According to ML-r2SCAN+rVV10, Na8HfSb4 (space group Fd-3m) has a hole effective mass mh* of 1.4 m0. According to ML-r²SCAN, Lu3In on amorphous ZrO2 (remark: a learned potential made the glass; this method failed a lab check) has an effective work function of 3.6 eV. At the ML-r²SCAN level, BaNi2P8 (110) (space group Fm-3m) shows a WF of 4.0 eV. According to ML-r²SCAN, YRhBC (space group P4/nmm) has an elastic shear modulus of 68 GPa. At the ML-r²SCAN level, Ti3Ni4Ge2Si2 (space group Immm) shows a B0 of 180 GPa. According to ML-r²SCAN, the (10-13) surface of Sr2PtSi3 (space group P6/mmm) has a surface energy σ of 1.0 J m-2. According to ML-r²SCAN, TiNbGe (001) (space group Pmn2_1) has a surface energy σ of 2.2 J m-2. At the ML-HSE06 level, Sr3PN (space group P4/mbm) shows a predicted energy gap of 1.3 eV. According to ML-r²SCAN, SrYZn22 (space group F-43m) has a B0 of 86 GPa. At the ML-r2SCAN+rVV10 level, a-Co54Ti27B14H5 (ρ = 2.238 g/cm³) (remark: a learned potential made the glass) shows a formation energy per atom of -0.1 eV per atom. At the ML-r²SCAN level, a neutral Hg vacancy in Li18Hg11Sn9SbHSe39 (space group P1) (Hg-rich) shows a defect formation energy of 1.1 eV. At the ML-r2SCAN+rVV10 level, cubic RuAl(100)/TaN(10-11) (P-6m2) (remark: this method failed a lab check) shows an interface separation energy of 6.4 J m-2. According to ML-r²SCAN, V8MoRu2 (51-2) (space group C2/m) has a surface energy σ of 3.2 J m-2. At the ML-r2SCAN+rVV10 level, Ag3Ga2P3 (space group R3) shows a heat of formation of -0.1 eV per atom. According to ML-r2SCAN on a learned potential's paths, Cu diffusing interstitially in Ba2IrCu (space group Amm2) (path: the easiest) has a diffusion energy barrier of 0.5 eV. According to ML-HSE06, anti-cotunnite Mg2Sn has a predicted energy gap of 0.0 eV. At the ML-r2SCAN with HSE06 band edges level, a Co-on-Be substitution (Co_{Be}) in Ba4Be4Zn7OsS16 (space group P-1) (at the chemical potential limit most favorable to the defect) (remark: further charges may be stable) shows a defect formation enthalpy with the Fermi energy at midgap of -0.1 eV. At the ML-HSE06 level, Cs2Li3CeReO8 (space group P6_3mc) shows an electronic dielectric constant of 3.5. According to ML-r2SCAN+rVV10 with HSE06 band edges, the cubic YIr2(100)/rhombohedral Ca2AsI(10-14) interface (remark: this method failed a lab check) has an electron injection barrier of 0.8 eV. At the ML-r2SCAN+U level, ordered K1.5Rb0.5RaMnV2O8 (space group P-3m1) shows a hole effective mass mh* of 11 m0. According to ML-r²SCAN, Ti3Ta2NbC6 (space group C2/m) has an intrinsic resistivity at 300 K of 19 μΩ-cm. According to ML-r2SCAN with hybrid band edges, a-Ho0.8Ta0.2O1.7 on top of InAlAs2 (remark: a learned potential made the glass; this method failed a lab check; 4f levels left out) has a conduction band step from the semiconductor to the insulator of 1.7 eV. At the ML-HSE06 level, U2Tl2TeSe3F2 (space group P31m) shows a predicted energy gap of 1.3 eV. According to ML-HSE06, MnIn2O5 (space group Pnma) has a predicted energy gap of 2.6 eV.